Estimates for ideal, clean interfaces

Calculations on I-42d CuInSe2(101) on Fm-3m CsF(110) with surrogate r2SCAN+rVV10 yield a separation work of 0.4 J/m².
Calculations on the HfMo2(110)/Ti3AlC2(0001) interface with surrogate r2SCAN+rVV10 yield a separation work of 4 J/m².
With surrogate r2SCAN+rVV10, we obtain for the CoSn(10-10)/Pt2Ge3(001) interface a separation work of 2.4 J/m².
With surrogate r2SCAN+rVV10, we obtain for the K2PtCl4(001)/BaZrO3(100) interface a separation work of 0.6 J/m².
Calculations on the InBi(102)/CdSnAs2(110) interface with surrogate r2SCAN+rVV10 (remark: this method failed a lab check: work of separation) yield a separation work of 0.6 J/m².
With surrogate r2SCAN+rVV10, we obtain for the Al(111)/BiOBr(001) interface (remark: this method failed a lab check: work of separation) a separation work of 0.3 J/m².
With surrogate r2SCAN+rVV10, we obtain for the ZrRh3(100)/Al(100) interface a separation work of 6.2 J/m².
Calculations on the PdCoO2(0001)/Ca2PI(0001) interface with surrogate r2SCAN+rVV10 (remark: this method failed a lab check: work of separation) yield a separation work of 0.9 J/m².
Calculations on TiN(001) on top of CaMoO4(112) with surrogate r2SCAN+rVV10 (remark: this method failed a lab check: a work of adhesion's change between two substrates) yield an ideal work of separation (W_sep) of 0.8 J/m².
Calculations on the NaCl(100)/Ca3Ti2O7(100) interface with surrogate r2SCAN+rVV10 yield a separation work of 1 J/m².
With surrogate r2SCAN+rVV10, we obtain for Fd-3m LaPt2(110) on P63/mmc Ti2InN(0001) a separation work of 4.1 J/m².
Calculations on Pnma SrHfO3(001) on Pm-3m PbTiO3(110) with surrogate r2SCAN+rVV10 yield a separation work of 2.9 J/m².
With surrogate r2SCAN+rVV10, we obtain for the W2C(010)/TiSe2(0001) interface a separation work of 1.7 J/m².
Calculations on the YbIn(111)/YbHg(111) interface with surrogate r2SCAN+rVV10 yield a separation work of 2.3 J/m².
With surrogate r2SCAN+rVV10, we obtain for the ScPt(110)/V3Ge(110) interface a separation work of 3.8 J/m².
With surrogate r2SCAN+rVV10, we obtain for the Hf5Al3N(10-10)/Ta2B(001) interface a separation work of 4.1 J/m².
With surrogate r2SCAN+rVV10, we obtain for the Ni2Si(001)/TiAl3(001) interface a separation work of 4 J/m².
Calculations on the SrAg5(0001)/Be(0001) interface with surrogate r2SCAN+rVV10 yield a separation work of 2.3 J/m².
Calculations on the TbHg(100)/BaNb7O9(001) interface with surrogate r2SCAN+rVV10 yield a separation work of 2.2 J/m².
Calculations on the TiO(20-1)/OsAs2(101) interface with surrogate r2SCAN+rVV10 (remark: this method failed a lab check: work of separation) yield a separation work of 2.7 J/m².
Calculations on Au(111) on top of LiYF4(112) with surrogate r2SCAN+rVV10 (remark: this method failed a lab check: a work of adhesion's change between two substrates) yield an ideal work of separation (W_sep) of 0.4 J/m².
With surrogate r2SCAN+rVV10, we obtain for the cubic LaAlO3(110)/CdTe(110) interface a separation work of 0.5 J/m².
Calculations on the MgSiAs2(101)/BaZnO2(01-12) interface with surrogate r2SCAN+rVV10 yield a separation work of 1.7 J/m².
With surrogate r2SCAN+rVV10, we obtain for Pbca HfO2(011) on Cmc21 Si2N2O(100) a separation work of 3.1 J/m².
Calculations on the Ag3Sn(001)/ZnSnSb2(110) interface with surrogate r2SCAN+rVV10 (remark: this method failed a lab check: work of separation) yield a separation work of 0.9 J/m².
Calculations on the Ge(100)/Th3N4(0001) interface with surrogate r2SCAN+rVV10 yield a separation work of 1.3 J/m².
With surrogate r2SCAN+rVV10, we obtain for Pt(111) on top of WO2(100) (remark: this method has passed no lab check, and failed one on pairs that react) an ideal work of separation (W_sep) of 2 J/m².
With surrogate r2SCAN+rVV10, we obtain for Sn(100) on top of Mo2C(101) (remark: this method has passed no lab check, and failed one on pairs that react) an ideal work of separation (W_sep) of 2.5 J/m².
Calculations on the As2Te3(001)/GaGeTe(0001) interface with surrogate r2SCAN+rVV10 yield a separation work of 0.3 J/m².
Calculations on the YB2(10-10)/YI3(0001) interface with surrogate r2SCAN+rVV10 (remark: this method failed a lab check: work of separation) yield a separation work of 0.6 J/m².
With surrogate r2SCAN+rVV10, we obtain for the Hf3AlN(010)/TeO2(101) interface (remark: this method failed a lab check: work of separation) a separation work of 5.1 J/m².
Calculations on the CrO2(100)/hexagonal CuAlO2(10-10) interface with surrogate r2SCAN+rVV10 (remark: this method failed a lab check: work of separation) yield a separation work of 1.3 J/m².